Neural-network predictions for materials that may not exist (not first-principles results):

* Fe1 S6 Sc3 (space group P-1, No. 2): ML-r2SCAN formation energy -1.71 eV atom⁻¹
* Sc5 Tl4 (space group C2/c, No. 15): ML-r²SCAN+rVV10 estimated bandgap 0.00 eV
* trirutile Li₂GeF₆: ML-r2SCAN electron effective mass m* 0.82 m0
* Ir1 Ni2 Zn1 (space group R-3m, No. 166), (0001) face: ML-r2SCAN work function 4.73 eV
* CuAl₂(211) contact on cubic C(100): ML-r²SCAN+rVV10 with HSE06 band edges (remark: this method failed a lab check) Schottky barrier Φ_n 4.42 eV
* Ga1 Pd2 Sc5 (space group I4/mcm, No. 140): ML-r2SCAN modulus of elasticity in shear 22.9 GPa
* Sn1 Ti5 (space group Cmmm, No. 65): ML-r2SCAN plasma frequency 1.91 eV
* Al1 F4 Rb1 (space group Pnma, No. 62): ML-r2SCAN electron effective mass m* 0.53 m0
* BaCa7W8O24 (space group P2): ML-r²SCAN+U hole effective mass 3.3 m0
* SiO₂(001) (P4₁2₁2) on a SrS₂(112) substrate, lattice match 3: ML-r²SCAN+rVV10 with HSE06 band edges VBO (SiO₂ − SrS₂) -4.25 eV
* CaTaRuAs2 (space group I-4m2): ML-r2SCAN formation energy -0.68 eV atom⁻¹
* Mo(110) bonded to Ru-terminated RuSi(111) (caesium chloride type): ML-r²SCAN+rVV10 (remark: this method failed a lab check) work of interfacial separation per unit area 4.35 J/m²
* glassy Se₄₂Te₃₄As₂₄: ML-r²SCAN+D3 (remark: a learned potential made the glass) per-atom formation energy 0.05 eV atom⁻¹
* Li1 Mg1 Si1 (space group Pmmn, No. 59), neutral vacant magnesium site, Mg-rich: ML-r2SCAN energy of formation 1.13 eV
* glassy Al₂O₃–HfO₂–Nb₂O₅ (41.9 mol% Al₂O₃, 52.9 mol% HfO₂, 5.1 mol% Nb₂O₅): ML-r2SCAN (remark: a learned potential made the glass) total dielectric constant (electronic + ionic) 13.5
* Hf1 Nb8 Zr3 (space group R3m, No. 160): ML-r2SCAN formation energy 0.04 eV atom⁻¹